A machine-learned model estimated all of the following values to approximate the stated functional; they are not calculations or measurements. Some random noise has been added.

Result for the first-neighbour pair formed by Si on the O sublattice and one Cu atom in place of a host La atom in La2O3 (P-3m1), ML-estimated HSE06 level, defect-pair binding energy (all species neutral, positive for attraction): 3.5 eV.
Here the complex binding energy (sum of the two neutral formation energies minus that of the neutral pair) for the first-neighbour pair formed by substitutional Y on the Ga site and one vanadium atom in place of a host Ga atom in GaP is given by ML-estimated HSE06 as 0.13 eV.
System: the 1NN complex of substitutional Ag on the Ce site with the Ag interstitial in fluorite CeO2; functional: ML-estimated HSE06; pair binding energy (energy of the isolated neutral defects minus that of the neutral pair): 3.5 eV.
At the ML-estimated HSE06 level, the pair binding energy for a complex of the V_Zr defect and Se occupying one O site at nearest-neighbour separation in zircon, ZrSiO4 (remark: all defects neutral) is about 7.1 eV.
Turning to one Be atom in place of a host Mg atom directly beside one Li atom in an interstitial position in rock-salt MgO, the ML-estimated HSE06 defect-pair binding energy (all species neutral, positive for attraction) amounts to 3.1 eV.
For the binding energy (energy released when two neutral defects form a neutral pair) of the Y_Mo substitutional defect and O substituting for S on neighbouring sites in bulk 2H-MoS2, ML-estimated HSE06 yields 0.9 eV.
Within ML-estimated HSE06, the pair stabilization energy (energy saved by combining two neutral defects into a neutral complex) for Hf at an interstitial site adjacent to Fe substituting for Cd in CdTe (F-43m) comes to 2.2 eV.
What does ML-estimated HSE06 give for the pair dissociation energy (energy needed to split the neutral pair into isolated neutral defects) of the nearest-neighbour configuration of one Br atom in place of a host O atom and the P_O substitutional defect in SiO2? 3.8 eV.
Within ML-estimated HSE06, the pair binding strength (energy by which the neutral pair lies below its separate neutral constituents) for the 1NN complex of the Te vacancy with substitutional Nb on the Cd site in CdTe (F-43m) comes to about 0.3 eV.
At the ML-estimated HSE06 level, the neutral complex binding energy for a complex of one N atom in place of a host O atom and Pd substituting for Be at nearest-neighbour separation in BeO is 6.68 eV.
